Rough figures, taken from calculations and perturbed at random

## m-hafnia, strontium–indium complex (Sr_Hf–In_Hf)
approximate HSE06 results
remark: the host may rearrange around In_Hf–Sr_Hf(0); the host may rearrange around Sr_Hf(0)
pair binding energy for neutral pair from neutral constituents (positive if bound): 0.67 eV

## wurtzite gallium(III) nitride in P6_3mc, diffusion of interstitial oxygen, net charge 0
approximate r2SCAN results
Em in the (0 0 1) plane: 1.72 eV

## beta-Ga2O3 in C2/m, Ca on Ga's site next to Zn on Ga's site
approximate HSE06 results
pair binding energy for neutral pair from neutral constituents (positive if bound): 0.79 eV

## 4H-silicon carbide in P6_3mc, phosphorus–arsenic complex (P_Si–As_Si)
approximate HSE06 results
pair binding energy for As_Si[+] + P_Si[+] ⇌ (As_Si-P_Si)[2+] (positive if bound): -0.75 eV

## hexagonal lanthana in P-3m1, vacancy–silicon complex (V_O–Si_La)
approximate HSE06 results
pair binding energy for neutral pair from neutral constituents (positive if bound): 1.14 eV

## ZB indium(III) phosphide, nitrogen–cadmium complex (N_P–Cd_In)
approximate HSE06 results
pair binding energy for neutral pair from neutral constituents (positive if bound): 0.38 eV

## alpha-quartz silicon dioxide, zirconium–gallium complex (Zr_Si–Ga_Si)
approximate HSE06 results
remark: the host may rearrange around Ga_Si–Zr_Si(+1)
pair binding energy for Ga_Si[+] + Zr_Si[0] ⇌ (Ga_Si-Zr_Si)[+] (positive if bound): -0.05 eV

## diamond-cubic germanium in Fd-3m, indium–gallium complex (In_Ge–Ga_Ge)
approximate HSE06 results
pair binding energy for Ga_Ge[−] + In_Ge[−] + h⁺ ⇌ (Ga_Ge-In_Ge)[−] (positive if bound): -0.64 eV

## wurtzite beryllia in P6_3mc, diffusion of the N_O-V_O complex, singly negative
approximate HSE06 results
remark: At the highest saddle the closed shell isn't the lowest electronic state
Em in the (0 0 1) plane: 5.07 eV

## diamond cubic silicon, silicon–arsenic complex (Si_i–As_Si)
approximate HSE06 results
pair binding energy for As_Si[+] + Si_i[2+] ⇌ (As_Si-Si_i)[3+] (positive if bound): -0.85 eV

## bixbyite indium(III) oxide, oxygen divacancy (V_O–V_O)
approximate HSE06 results
(4+/2+) transition level above the valence band: 1.44 eV

## 2H-tungsten diselenide, rhenium–nitrogen complex (Re_W–N_Se)
approximate HSE06 results
remark: at or just beyond a band edge in HSE06
(0/−) acceptor level below the conduction band: -0.35 eV